* Cs2NpF8 in I4/mmm: ML-r²SCAN+U mh 29.4 mₑ
* ZrRh2S5 in C2/c, no. 15: ML-r²SCAN+rVV10 mh 1.00 mₑ
* MgCl2 in P-3m1, no. 164: ML-r²SCAN+rVV10 mh 2.24 mₑ
* Ni2GdN4 in C2/c, no. 15: ML-r²SCAN+U mh 2.43 mₑ